H_i in MoSeS [P6_3mc] was studied in ML-DD-RSH-CAM (remark: further charges may be stable), where its transition level above valence band (+1/0) equals 0.92 eV.

Within ML-r2SCAN with HSE06 band edges, interstitial Te in InGaAg2Te4 [P1] (remark: further charges may be stable) is found to have a transition level above valence band (+1/0) of 0.24 eV.

Within ML-hybrid DFT (HSE06), N_O in PdLa2BaO5 [P4/mbm] (remark: further charges may be stable) is found to have a transition level above valence band (+1/0) of 1.12 eV.

Within ML-r2SCAN+rVV10 with HSE06 band edges, V_F in C8H4F3N [P2_1/c] (remark: further charges may be stable) is found to have a transition level above valence band (+1/0) of 1.39 eV.